1. monolayer Bi2Se3 on VTe2: ML-r2SCAN+rVV10 with HSE06 band edges (remark: this method failed a lab check) electron barrier -0.43 eV
2. CuZn(110) on top of scheelite-type LiYF$_4$(112): ML-r2SCAN+rVV10 with HSE06 band edges electron barrier 4.12 eV
3. monoclinic Ag$_{10}$Mo$_3$O$_{14}$ [P2, no. 3]: ML-HSE06 formation energy -0.91 eV per atom
4. monoclinic TlBiTiO$_4$ [P2$_1$/c, no. 14], O diffusion via vacancies, ion charge: -2, path: the easiest: ML-r2SCAN on a learned potential's paths migration barrier 0.54 eV
5. (02$\bar{2}$1) rhombohedral RhIr surface [R$\bar{3}$m, no. 166]: ML-r2SCAN work function 5.16 eV
6. C16H22Sc2O14As4 [P-1]: ML-r2SCAN+rVV10 bulk modulus 20.1 GPa
7. junction between Al$_{0.0625}$Ga$_{0.9375}$As$_{0.625}$P$_{0.375}$ and In$_{0.5}$Al$_{0.375}$Ga$_{0.125}$As on GaAs(001): ML-HSE06 + spin-orbit coupling (remark: this method failed a lab check) electron barrier from the first layer into the second -0.26 eV
8. glassy Ge$_{0.81}$Ti$_{0.19}$O$_{1.17}$N$_{0.55}$: ML-r2SCAN (remark: a learned potential made the glass) formation energy -1.71 eV/atom
9. c-BN(001)–V$_3$Si interface: ML-r2SCAN interface energy 3.42 J/m²
10. (010) orthorhombic ZrPdP surface [Pmmn, no. 59]: ML-r2SCAN work function 4.22 eV
11. cubic Sc$_2$O$_3$ [Ia$\bar{3}$, no. 206], $\mathrm{Zr_{Sc}}$ center, in the growth limit that most favours this defect: ML-r2SCAN with HSE06 band edges (remark: further charges may be stable) formation energy with Fermi level in mid gap -1.50 eV
12. orthorhombic YOI [Pnma, no. 62], $\mathrm{Sb_{i}}$ center: an ML model of the study of a defect (r2SCAN, against HSE06's band edges) (remark: further charges may be stable) defect's formation energy in mid-gap, under the growth that favours it 3.81 eV
13. monoclinic Na$_3$Y(PO$_4$)$_2$ [C2/m, no. 12], $\mathrm{Os_{Y}}$ center: ML-r2SCAN with HSE06 band edges (remark: further charges may be stable) transition level above valence band (0/-1) 4.41 eV
14. junction between PbHf$_x$Ge$_{1-x}$O$_3$ (x = 0.5) and Ba$_{0.5}$Sr$_{0.5}$Hf$_{0.75}$Ti$_{0.25}$O$_3$ on BaZr$_{0.5}$Ti$_{0.5}$O$_3$(001): an ML model of a dielectric-dependent hybrid + spin-orbit coupling (remark: this method failed a lab check) hole barrier from the first layer into the second 0.94 eV
15. hexagonal PdTe [P6$_3$/mmc, no. 194]: ML-r2SCAN, quasi-harmonic to first order mean linear thermal expansion at 300 K by r2SCAN 14.9 10⁻⁶/K
16. (1$\bar{1}$0) triclinic Y$_8$Sc$_7$MoO$_{24}$ surface [P$\bar{1}$, no. 2], from the bulk band edges: ML-r2SCAN ionization potential 4.17 eV
17. BaPd(010)/Bi$_2$Se$_3$(0001) interface: ML-r2SCAN+rVV10 (remark: this method failed a lab check) work of separation 1.02 J/m²
18. tetragonal MgIr$_2$B$_2$ [P4/nmm, no. 129]: ML-r2SCAN formation energy -0.43 eV per atom
19. junction between LaGaO$_3$ and SrSnO$_3$ on LSAT(001): an ML model of a dielectric-dependent hybrid + spin-orbit coupling (remark: this method failed a lab check) electron barrier from the first layer into the second -1.67 eV
20. monoclinic ordered Ge$_{0.5}$Si$_{0.5}$As [Pm, no. 6]: ML-r2SCAN predicted band gap 1.03 eV
21. SrSiAs2 [I-42d], neutral As vacancy, As-rich: ML-r2SCAN+rVV10 formation energy 2.17 eV
22. K2Mn(SeO3)2 [R-3m]: ML-r2SCAN+U mean electron effective mass 2.23 electron masses
23. LaIr4Si2 [P42/mnm]: ML-r2SCAN plasma frequency 3.30 eV
24. amorphous Si65Y27Mg8 oxide: an ML model of a learned potential density 3.11 g/cm³